Crystal  Space group  Theory  Result
Tl2CdCl3F  Immm  ML-r²SCAN + SOC  valence spin splitting coefficient α 0.0000 eV Å
CrBi6Te2  P-62m  ML-r²SCAN+rVV10  largest spin moment within a sphere 3.45 μB
C9H7BrCuN3O2  P-1  ML-r²SCAN+rVV10  predicted gap slope with log volume 0.61 eV
MnAgNa2I6  P-3m1  ML-r²SCAN+U+rVV10  net moment 0.429 μB/atom
C8H13I2ClO  P2_1  ML-r²SCAN + SOC  valence spin splitting 15.77 meV
Rb2NaPuTi4Br12Cl2  P-1  ML-r²SCAN+U shifted to the HSE06 gap  birefringence at long wavelengths 0.072
NiAu5S  P4/mmm  ML-HSE06  predicted band gap with spin-orbit coupling 0.02 eV
Ta6AgN4  Cmcm  ML-r2SCAN  lowest plasma frequency 2.28 eV
Ti4WBi2  I4/mcm  ML-r2SCAN  formation energy with spin-orbit coupling -0.15 eV/atom
AlPdMg  Imma  ML-r²SCAN+rVV10  interband ε2 (3 eV) 10.6
SiGe (Ge content 75%)/Hg0.125Zn0.875S0.0625Se0.9375 interface, pseudomorphic on Ge(001)  -  ML-HSE06 + SOC  predicted second layer's gap 1.81 eV
PrPS4  I4_1/acd  ML-r2SCAN  strongest infrared line 566 cm-1
Li6AtBr5  C2/m  ML-r²SCAN shifted to the HSE06 gap + SOC  efficiency of an ideal solar cell 0.5 μm thick by direct absorption 0.0 %
Sn9Ni8GaZn2La4  P-6m2  ML-r2SCAN  transverse sound speed 2.14 km/s
Sr4Mg3Au  P4/mmm  ML-r2SCAN  volume 34.4 Å³/atom
C11H12ClAsO4  P-1  ML-HSE06  predicted band gap with spin-orbit coupling 4.24 eV